Estimated by a model fitted to DFT

According to estimated r2SCAN+rVV10, the I4/m Hf₅Te₄(100)/Fm3̄m Na₂S(110) interface (remark: this method failed a lab check: work of separation) has a work of separation W_sep of 0.3 J/m2.
According to estimated r2SCAN+rVV10, the K(110)/Ti-ended Ti₂SC(0001) (211 MAX type) interface (remark: this method has passed no lab check, and failed one on pairs that react) has a work of separation W_sep of 0.8 J/m2.
According to estimated r2SCAN+rVV10, P63/mmc Ta2AlC(0001) on P41212 TeO2(100) (remark: this method failed a lab check: work of separation) has a work of separation W_sep of 4.8 J/m2.
According to estimated r2SCAN+rVV10, the Cmcm YSi(001)/Pm3̄m FeCo(110) interface has a work of separation W_sep of 2.8 J/m2.
According to estimated r2SCAN+rVV10, the P6/mmm NdGa₂(0001)/P2₁3 RhSi(111) interface has a work of separation W_sep of 3.4 J/m2.
According to estimated r2SCAN+rVV10, the Fd3̄m LiZn(100)/C2/c Li₃TaO₄(001) interface (remark: this method failed a lab check: work of separation) has a work of separation W_sep of 1.2 J/m2.
According to estimated r2SCAN+rVV10, the P6/mmm TaB₂(0001)/R3̄m MgB₉N(0001) interface (remark: this method failed a lab check: work of separation) has a work of separation W_sep of 4.3 J/m2.
According to estimated r2SCAN+rVV10, the Im3̄m W(110)/Fm3̄m HfB₁₂(111) interface has a work of separation W_sep of 6.7 J/m2.
According to estimated r2SCAN+rVV10, the Ir(111)/MgO(001) (rock salt type) interface (remark: this method failed a lab check: a work of adhesion's change between two substrates) has a work of separation W_sep of 1 J/m2.
At the estimated r2SCAN+rVV10 level, the Pmmn Cu₃Sn(021)/Cmmm BiTi₈O₇(010) interface shows a work of separation W_sep of 1.5 J/m2.
According to estimated r2SCAN+rVV10, the I4₁/amd ThSiO₄(100)/Fm3̄m PbF₂(111) interface has a work of separation W_sep of 1.1 J/m2.
At the estimated r2SCAN+rVV10 level, Fm-3m Co2FeGa(100) on Pm-3m HfRu(100) shows a work of separation W_sep of 4.8 J/m2.
At the estimated r2SCAN+rVV10 level, R-3m Y2C(0001) on P-3m1 Ti2O(01-11) shows a work of separation W_sep of 2 J/m2.
According to estimated r2SCAN+rVV10, the I4₁md NbP(001)/P4/mmm NbIr(101) interface has a work of separation W_sep of 4.3 J/m2.
At the estimated r2SCAN+rVV10 level, the P3̄m1 TiTe₂(0001)/Fm3̄m Ag(111) interface shows a work of separation W_sep of 1 J/m2.
According to estimated r2SCAN+rVV10, the R3̄m TlErS₂(0001)/Ibam Ba₂ZnAs₂(010) interface has a work of separation W_sep of 0.4 J/m2.
According to estimated r2SCAN+rVV10, the P2₁/c MoO₂(010)/P6₃/mmc Os(101̄1) interface has a work of separation W_sep of 2.8 J/m2.
At the estimated r2SCAN+rVV10 level, the Cmcm VB(010)/Pm3̄m ErMg(110) interface shows a work of separation W_sep of 3.5 J/m2.
According to estimated r2SCAN+rVV10, the I4/mcm Ta₂Ni(110)/R3̄ ZnPdF₆(0001) interface (remark: this method failed a lab check: work of separation) has a work of separation W_sep of 6.7 J/m2.
According to estimated r2SCAN+rVV10, the Pnma Sr₂Si(100)/Pmc2₁ AlGaN₂(010) [wurtzite (10-10)] interface has a work of separation W_sep of 1.6 J/m2.
At the estimated r2SCAN+rVV10 level, the Fm3̄m Au(111)/R3̄ CrI₃(0001) interface (remark: this method failed a lab check: work of separation) shows a work of separation W_sep of 0.5 J/m2.
According to estimated r2SCAN+rVV10, the Cmc2₁ MoP₂(111)/Fm3̄m Pd(100) interface has a work of separation W_sep of 3.5 J/m2.
According to estimated r2SCAN+rVV10, the Cmcm YGe₃(010)/P3̄m1 Nd₂O₂Se(011̄1) interface (remark: this method failed a lab check: work of separation) has a work of separation W_sep of 1.4 J/m2.
According to estimated r2SCAN+rVV10, the P6/mmm ThNi₂(101̄0)/C2/m HgCdO₂(111̄) interface (remark: this method failed a lab check: work of separation) has a work of separation W_sep of 4.3 J/m2.